Neither calculated nor measured, every value below is a machine-learned model's estimate of what the named method would find. Some random noise has been added.

Property: pair stabilization energy (energy saved by combining two neutral defects into a neutral complex); system: TiO2 (P42/mnm) in which a vacancy left by a missing O atom has captured a single Li interstitial; ML-estimated HSE06 value: 0.48 eV.
If you need the binding energy (neutral pair relative to its separate neutral parts, positive if bound) for the nearest-neighbour pair of one Ag atom in place of a host N atom and the C_N substitutional defect in Si2N2O, ML-estimated HSE06 gives about 1.45 eV.
At the ML-estimated HSE06 level, the binding energy (separated minus paired, all defects neutral) for the Be-on-Sn substitution directly beside Cl at an interstitial site in litharge-type SnO is 1.6 eV.
Result for SnO2 containing Bi on the O sublattice and Te on the O sublattice as nearest neighbours, ML-estimated HSE06 level, binding energy (energy released when two neutral defects form a neutral pair): 0.9 eV.
The ML-estimated HSE06 result for the neutral-state binding energy of a single Zn interstitial taken up by a vacant B site in bulk hexagonal BN is 9.49 eV.
The short answer is that the ML-estimated HSE06 binding energy (energy released when two neutral defects form a neutral pair) for substitutional H on the O site and Pt at an interstitial site side by side in rock-salt MgO is 6.2 eV.
ML-estimated HSE06 neutral complex binding energy for SiO2 with an extra C atom between lattice sites sitting right next to Br substituting for O: 1.61 eV.
At the ML-estimated HSE06 level, the neutral-pair binding energy for the Na_Zn substitutional defect and the Ti interstitial in adjacent positions in the zinc-blende ZnTe lattice is 2.9 eV.
The ML-estimated HSE06 number for the complex binding energy (sum of the two neutral formation energies minus that of the neutral pair) of one F atom in place of a host O atom and Bi substituting for Zr on neighbouring sites in monoclinic ZrO2 is 1.4 eV.
System: an interstitial Ti atom directly beside an interstitial B atom in In0.5Ga0.5As, with In and Ga in alternate (001) planes (the real alloy is mostly random); functional: ML-estimated HSE06; association energy (energy released on pairing, with all species neutral): 1.8 eV.
When vanadium on the Ti sublattice adjacent to S occupying one O site in rutile TiO2 is treated with ML-estimated HSE06, the complex binding energy (sum of the two neutral formation energies minus that of the neutral pair) is 0.30 eV.
Note on the nearest-neighbour configuration of an empty F lattice site and the Ga-on-Ca substitution in CaF2 (Fm-3m) (remark: all defects neutral): pair binding energy with ML-estimated HSE06 is about -0.1 eV.
For the binding energy (separated minus paired, all defects neutral) of rhombohedral LaAlO3 with Li substituting for Al sitting right next to an interstitial Zn atom, ML-estimated HSE06 yields about 6.94 eV.
With ML-estimated HSE06, the binding energy for the nearest-neighbour configuration of one Bi atom in place of a host S atom and one Au atom in an interstitial position in bulk 2H-MoS2 (remark: all defects neutral) is 0.4 eV.
ML-estimated HSE06 | an interstitial vanadium atom in the first coordination shell of one Nb atom in place of a host Zr atom in monoclinic ZrO2 (remark: all defects neutral) | pairwise binding energy | 0.9 eV
Question: For the Cr-on-Ga substitution next to an interstitial Co atom in GaN, what is the pair stabilization energy (energy saved by combining two neutral defects into a neutral complex) in ML-estimated HSE06? Answer: about 1.8 eV.
Result for the Cl_i defect next to the Pt_Zn substitutional defect in zinc-blende ZnTe (remark: all defects neutral), ML-estimated HSE06 level, binding energy: about 2.6 eV.
If ML-estimated HSE06 is used for a single Sb atom replacing Ga next to Zn occupying one Ga site in GaAs, the resulting association energy (energy released on pairing, with all species neutral) is 1.96 eV.
